Machine-learning estimates for possibly hypothetical materials (not calculations)

According to ML-r2SCAN+rVV10 with HSE06 band edges, monolayer SnS2 on Pt(100) (remark: this method failed a lab check) has a ΦBn of 0.40 eV. According to ML-r²SCAN, the La3Pt–amorphous HfO2 interface, with 7 O/nm² at the interface (remark: a learned potential made the glass; this method failed a lab check) has an effective work function of the metal on the dielectric of 3.36 eV. At the ML-r2SCAN+rVV10 level, non-crystalline Si15Sb18Te67 (remark: a learned potential made the glass) shows an elastic modulus (E) of 18.2 GPa. According to ML-r2SCAN+rVV10, the (10-1) surface plane of monoclinic magnesium zinc mercury selenide (Mg12Zn3HgSe16) in P21 has a surface energy per unit area of 0.56 J m⁻². According to ML-r²SCAN, the (0001) surface plane of hexagonal barium yttrium technetium oxide (Ba3YTc2O9) in P63/mmc has an electron work function of 1.87 eV. At the ML-r2SCAN+U level, monoclinic GaCrGe2F9 in C2/c shows a modulus of elasticity in shear of 11.8 GPa. According to ML-r2SCAN+rVV10 with HSE06 band edges, a film of Nb2O5(100) on MgBr2(0001) has a valence band offset (Nb2O5 relative to MgBr2) of -0.77 eV. At the ML-HSE06 on a learned potential's paths level, Cu migration by the vacancy mechanism in Cu2Ti8O21 in C2/m (charge: 1, path: the easiest) shows a diffusion energy barrier of 1.87 eV. According to ML-r²SCAN, a neutral vacant Cd site (VCd) in monoclinic Ba3SnCd3 intermetallic in C2/m (Cd-rich) has a formation energy of 0.65 eV. According to ML-r²SCAN, the (Co_Ge + Ge_Co) defect complex in orthorhombic zirconium cobalt germanide (ZrCoGe) in Pnma (charge: 0) has a formation energy of a pair of neighbouring anti-site defects of 2.22 eV. According to ML-r²SCAN, Ba2CaWO6 in Pbcn (remark: without LO-TO splitting) has a highest optical phonon frequency at Γ of 839 cm-1. At the ML-RPBE level, the (001) surface of SrTlRh in Pmmn shows a H adsorption energy (RPBE) of -0.31 eV.